Estimates, from a fitted model

Columns: ML-estimated bulk modulus B [GPa]; ML-estimated highest Raman-active frequency [cm-1]
Y6Hf2Mo3Zn2N9 is 167 652
H6 Se5 Tl1 Yb1 is 17.8 1934
Ho₀.₉₄₀₈Nd₀.₀₁₉₂Te is 64 157
Hf0.98Nb0.02C0.97 is 244 498
S8 Se3 Sr2 is 25.5 441
Ce₀.₈₉Sm₀.₁₁O₁.₉₂₅ is 196 526
KAl0.97Bi0.03Ge2O6 (I41/a) is 61 982
F10 Mg3 Tl4 is 58 436
Sc0.77Zr0.23F3.1 is 71 609
B1 F1 H4 N1 O4 V1 is 31.6 3320
Cu1 Ge1 (P2₁3, no. 198) is 103 246
Mg1 Sb2 Sn1 is 43.9 263
OsB₁.₉₂Ge₀.₀₈ is 346 811
Ba1 Gd1 O3 is 101 495
Cu3 Fe2 O25 V4 W3 is 94 1005
La1 Mg1 N2 is 111 657
LiClO₃ (lithium chlorate) is 27.4 997
Ga2 O5 Ti1 (P2₁/c, no. 14) is 170 843
Cs1 Ir4 Ni1 is 138 264
Ba₀.₁Sr₀.₉Te is 36.5 139
Au2 In1 La1 is 84 140
Cu1 K5 Te8 is 16.9 203
Ga3 P4 Sb3 is 59 363
ordered Ge₀.₂₅Si₀.₇₅Te is 29.8 378
Li1 Pd3 is 142 287
C4 S1 Si1 Ti6 is 180 664
La1 Tl5 (P6/mmm, no. 191) is 43.4 119
N1 Ta6 is 240 612
Zr2Sc is 76 204
Tb5Ga6Mn2 is 82 252
Mg₀.₁₂Ca₁.₈₈Ge is 42.5 248
Cd4 Nb2 O9 is 142 759